A machine-learned model estimated all of the following values to approximate the stated functional; they are not calculations or measurements. Some random noise has been added.

The entry for an interface holding B at 10.3 atoms per nm² between Be(0001) and B-ended NbB2(0001) (aluminium diboride structure) (remark: this method has passed no lab check, and failed one on pairs that react) records the ML-estimated r2SCAN+rVV10 relaxed work of separation as about 2.62 J/m².
If you need the work of separation (relaxed separated slabs minus the joined interface, per unit area, with the impurity on its preferred side) for Au(001) in contact with W2B(101) (CuAl2 structure) across an interface containing 0.55 ML of S (remark: this method has passed no lab check, and failed one on pairs that react), ML-estimated r2SCAN+rVV10 gives 1.02 J/m2.
Entry for an interface holding 10.3 atoms/nm² of H between Os(0001) and rutile-type TiO2(100) (remark: this method failed a lab check: a work of adhesion's change between two substrates): ML-estimated r2SCAN+rVV10 relaxed separation work = 0.63 J/m2.
The entry for Pt3Sn(111)/V-ended VB2(0001) (aluminium diboride structure) with N at a coverage of 3/4 ML between film and substrate (remark: not checked against measurements) records the ML-estimated r2SCAN relaxed separation energy per unit area as 1.1 J/m².
The table lists the ML-estimated r2SCAN relaxed film-substrate work of separation for MgO(001) (rock salt structure) covered first with Zr at a dose of 8.8e14 cm^-2 and then with Cr(110) (remark: not checked against measurements) as 0.67 J/m2.
